{"formula": "amorphous Si14Sb34Se52 (at.%)", "xc": "an ML model of a learned potential", "density ρ [g/cm³]": 4.51}
{"formula": "amorphous (Al2O3)0.342(La2O3)0.25(SiO2)0.333(Y2O3)0.075", "xc": "an ML model of a learned potential", "density ρ [g/cm³]": 4.21}
{"formula": "amorphous As33Se67 (at.%)", "xc": "an ML model of a learned potential", "density ρ [g/cm³]": 4.23}
{"formula": "amorphous Ge43Sb30S27 (at.%)", "xc": "an ML model of a learned potential", "density ρ [g/cm³]": 4.72}